Predictions of a model fitted to DFT for real and hypothetical materials (not first-principles results)

We ran ML-r2SCAN on CInSr$_{2}$ (P6$_{3}$/mmc, no. 194) and found that its ω$_{p}$ is 3.0 eV.